Crystal	Space group	System	Theory	Surface formation energy [J/m²]
Sc2PdSn	Fm-3m, #225	(110) surface plane	ML-DFT (r2SCAN)	0.97